However they are worded, all statements below give machine-learned estimates of the named method's results, not calculations or measurements. Some random noise has been added.

The interfacial work of separation that estimated r²SCAN assigns to an interface holding F impurities at 5.7e14 cm⁻² between Ru(0001) and MgO(001) (rock salt structure) (remark: not checked against measurements) is about 0.7 J/m^2.
The estimated r²SCAN relaxed work of separation (cost per unit area of detaching the film, with the impurity on the more favourable face) for Co(0001) in contact with WSi2(001) (molybdenum disilicide structure) across an interface containing Cl impurities at 1.3e15 cm⁻² (remark: not checked against measurements) is 2.3 J/m^2.
[estimated r²SCAN] The work of adhesion (energy per area to part the interface into relaxed surfaces, leaving the impurity where the energy is lower) for Ga(010) in contact with Ta-terminated TaN(10-11) (tungsten carbide structure) across an interface containing H at a dose of 3.7e14 cm^-2 (remark: not checked against measurements) is about 1.6 J/m^2.
Result for Cr(110) in contact with Ni2Si(100) (Co2Si structure) across an interface containing 1/4 ML of P (remark: not checked against measurements), estimated r²SCAN level, work of separation (relaxed, with the impurity staying on whichever surface gives the lower energy): about 2.83 J/m^2.
We report the estimated r2SCAN+rVV10 impurity-modified work of separation for Hf-terminated HfB2(0001) (aluminium diboride structure) coated with Sn(100), with 0.90 ML of S at the boundary (remark: this method has passed no lab check, and failed one on pairs that react) as about 0.4 J/m^2.
Here the relaxed separation work (lower of the values for leaving the impurity on the film or on the substrate) for the interface between TiN(001) and Hf-terminated SrHfO3(101) (orthorhombic perovskite structure) containing P at a coverage of 0.38 ML (remark: not checked against measurements) is given by estimated r²SCAN as about 0.6 J/m^2.
